Estimates from a network trained on simulations for real and hypothetical materials

ML-HSE06 predicts that Dy31SbO48 in R3 (remark: 4f levels left out) has a predicted band gap of 3.9 eV.
ML-HSE06 gives Tl2HgCl in Cmcm a predicted band gap of 0.0 eV.
ML-HSE06 gives C3H4As4 in P21/c a predicted band gap of 2.7 eV.
ML-HSE06 predicts that Sr11Sn3I6Br4 in Pna21 has a predicted band gap of 0.8 eV.
ML-HSE06 gives Ca3BeBi2C in Immm a predicted band gap of 0.0 eV.
ML-HSE06 predicts that YPbTlTe3 in Pnma has a predicted band gap of 1.4 eV.
ML-HSE06 gives Ca2PtTeO6 in C2/m a predicted band gap of 3.2 eV.
ML-HSE06 predicts that YAgMoWO8 in C2 has a predicted band gap of 3.3 eV.
ML-HSE06 predicts that C15H10BrClO3S in P-1 has a predicted band gap of 4.1 eV.
ML-HSE06 predicts that BaNiTeO6 in P312 has a predicted band gap of 3.1 eV.
ML-DD-RSH-CAM gives Sr2O(O3) in P42 a predicted band gap of 7.3 eV.
ML-DD-RSH-CAM with spin-orbit coupling predicts that Sb3O(PO4)3 in P21/m has a predicted band gap of 4.9 eV.